Predictions of a model fitted to DFT (not simulated directly).

monolayer SnS2 on Cu(111)
functional: ML-r2SCAN+rVV10
unrelaxed work of separation: 1.96 J/m²

amorphous ZrSbSe (atomic ratio Zr:Sb:Se = 20:19:61)
functional: ML-r2SCAN+rVV10
remark: a learned potential made the glass
formation energy: -0.75 eV/atom

amorphous GaSbSe (atomic ratio Ga:Sb:Se = 20:39:41)
functional: ML-r2SCAN+rVV10
remark: a learned potential made the glass
formation energy: -0.26 eV/atom

La3InTe6 [C2/c], (010) surface
functional: ML-DFT-r2SCAN
surface energy: 0.41 J/m2

BaCa2Ir2H12Te [C2/m]
functional: ML-DFT-r2SCAN
shear modulus: 19.2 GPa

amorphous Sn34Mg30In21Ga15 oxide
functional: ML-r2SCAN+rVV10
remark: a learned potential made the glass
Young's modulus: 123 GPa

AlAs₁₋ₓSbₓ (x = 0.5)/GaAs₁₋ₓSbₓ (x = 0.8125) heterojunction, coherently strained to (110)-oriented GaSb
functional: ML-HSE06+SOC
remark: this method failed a lab check
electron barrier from the first layer into the second: -0.48 eV

YCu₄Mg₈ [I4/mmm, No. 139], Mg_Cu + Cu_Mg antisite pair, charge: 0
functional: ML-DFT-r2SCAN
energy to exchange two nearby atoms: 0.52 eV

Mn₃Se₂O [P4₂/ncm, No. 138]
functional: ML-r2SCAN+rVV10
predicted band gap: 1.03 eV

Sb (antimony) [R3̄m, No. 166], dilute Al impurity
functional: ML-r2SCAN+rVV10
heat of solution from its element: 0.34 eV

Ca₄La₄Ni₇Ag [Fmmm, No. 69]
functional: ML-r2SCAN+rVV10
plasma frequency: 2.48 eV

TiGa₃(001) (I4/mmm) deposited on CdS(112̄0) (P6₃mc)
functional: ML-r2SCAN+rVV10 with HSE06 band edges
remark: this method failed a lab check
electron barrier: 0.09 eV

BiSb₂Se₅(0001) surface [P6₃/mmc, No. 194]
functional: ML-RPBE
adsorption energy of OH by RPBE: 1.19 eV

Nb₇Al₂MoPd₁₄Se₃₂ [Pmc2₁, No. 26]
functional: ML-r2SCAN+rVV10
formation energy: -0.68 eV/atom

Fr₃NaPt₂Sb₄ [Amm2, No. 38]
functional: ML-DFT-r2SCAN
static dielectric constant: 14.3

amorphous AsTeS (atomic ratio As:Te:S = 27:14:59)
functional: ML-DFT-HSE06
remark: a learned potential made the glass
predicted gap without tail states: 2.18 eV

MoTe₂(0001) (P6₃/mmc) covered by RbTmS₂(101̄1) (R3̄m)
functional: ML-r2SCAN+rVV10
remark: this method failed a lab check
work of separation: 0.19 J/m²

Zr₃Ni₆Al₂ [Im3̄m, No. 229]
functional: ML-r2SCAN, quasi-harmonic to first order
mean linear thermal expansion at 300 K by r2SCAN: 10.2 10⁻⁶/K

La₂GaSbO₇ [Imma, No. 74]
functional: ML-r2SCANh
static dielectric constant: 19.7

AgCoSe₂S₂ [P2₁/c, No. 14]
functional: ML-DFT-r2SCAN
bulk modulus: 72 GPa

Li₃YMg₄ [P4/mmm, No. 123]
functional: ML-DFT-r2SCAN
bulk modulus: 29.8 GPa

single-layer SnSe₂ on a Sn(100) electrode
functional: ML-r2SCAN+rVV10
unrelaxed work of separation: 0.70 J/m²

CaIr₂Bi₂ [P4/nmm, No. 129]
functional: ML-DFT-r2SCAN
plasma frequency: 3.57 eV

Ca₈PtSn₂ [P3̄m1, No. 164]
functional: ML-DFT-r2SCAN
predicted band gap: 0.00 eV